Within ML-DFT-r2SCAN, tetragonal Sr3Y6Sc3Zn2Rh (space group P4/mmm) is found to have an absorption cross section per unit volume of a small sphere in water from 700 to 1350 nm of 6.4 μm²/μm³.